Approximate values from a learned model for materials that may not exist

[ML-r2SCAN meta-GGA] Hf4Mn5NbV6Ni2 [P-6m2]: estimated band gap = 0.00 eV
[ML-r2SCAN+rVV10] Zr3AlN(010)/MgF2(100) junction (remark: this method failed a lab check): work of separation = 1.11 J/m²
[ML-HSE06 hybrid DFT] boron phosphide [F-43m], Li_i (remark: further charges may be stable): transition level above valence band (+1/0) = 1.90 eV
[ML-r2SCAN+rVV10 with HSE06 band edges] Sr4P2O(001) grown on KrF2(101): valence offset (film less substrate) = 2.94 eV
[ML-r2SCAN+D3] Ga17As27Te24S32 glass (remark: a learned potential made the glass): estimated gap without tail states = 1.32 eV
[ML-r2SCAN+U] K4AgPu3O12 [C2/m]: shear modulus = 31.1 GPa
[ML-r2SCAN meta-GGA] 2H delafossite CuCoO2: static dielectric constant = 10.3
[ML-r2SCAN meta-GGA] (0001) La5NdAl6O18 surface [P321] (remark: 4f levels left out): ionization potential = 5.91 eV
[ML-HSE06 hybrid DFT] Gd3MgHO5 [Cmc21]: estimated band gap = 4.78 eV
[ML-r2SCAN+rVV10] amorphous Si90Zr10 oxynitride with 43% N (remark: a learned potential made the glass): density = 2.96 g/cm³
[ML-r2SCAN+rVV10] amorphous Sn28Ta48Se24 (remark: a learned potential made the glass): density = 10.65 g/cm³
[ML-r2SCAN meta-GGA] (010) Ho2Cu(SO4)2(PtO3)2 surface [P-1]: surface energy = 0.68 J/m²